Estimated by a model fitted to DFT

KTbS2(0001) (R-3m) deposited on Bi2O2Se(112) (I4/mmm) was studied in ML-estimated r2SCAN+rVV10, where its work of separation equals 0.46 J/m2.

Ca3SiO(110) (Pnma) deposited on Nd2O2Se(0001) (P-3m1) was studied in ML-estimated r2SCAN+rVV10, where its work of separation equals 0.91 J/m2.

Within ML-estimated r2SCAN+rVV10, Fe3O4(100) (Fd-3m) deposited on NiB(010) (Cmcm) is found to have a work of separation of 2.2 J/m2.

Na(100) (Im-3m) deposited on B6P(0001) (R-3m) was studied in ML-estimated r2SCAN+rVV10 (remark: this method failed a lab check: work of separation), where its work of separation equals 1.36 J/m2.

Within ML-estimated r2SCAN+rVV10, Mo3Si(111) (Pm-3n) deposited on Al(100) (Fm-3m) is found to have a work of separation of 3.59 J/m2.

In(101) (I4/mmm) deposited on InGaAs2(112) (P-4m2) [zincblende (110)] was studied in ML-estimated r2SCAN+rVV10 (remark: this method failed a lab check: work of separation), where its work of separation equals 0.76 J/m2.

ZnSnAs2(110) (I-42d) deposited on LaYO3(100) (Pnma) was studied in ML-estimated r2SCAN+rVV10, where its work of separation equals 1.28 J/m2.

Within ML-estimated r2SCAN+rVV10, Ta2C(0001) (P-3m1) deposited on CoPt(101) (P4/mmm) is found to have a work of separation of 5.31 J/m2.

Within ML-estimated r2SCAN+rVV10, PrMg2(110) (Fd-3m) deposited on BaNb7O9(001) (P4/mmm) is found to have a work of separation of 1.85 J/m2.

Zr9S2(101) (I4_1/amd) deposited on HgIn(01-12) (R-3m) was studied in ML-estimated r2SCAN+rVV10, where its work of separation equals 2.57 J/m2.

Within ML-estimated r2SCAN+rVV10, Mo2N(100) (I4_1/amd) deposited on CoSn(10-10) (P6/mmm) is found to have a work of separation of 2.84 J/m2.

Zr(10-10) (P6_3/mmc) deposited on AuSn(10-11) (P6_3/mmc) was studied in ML-estimated r2SCAN+rVV10, where its work of separation equals 3.05 J/m2.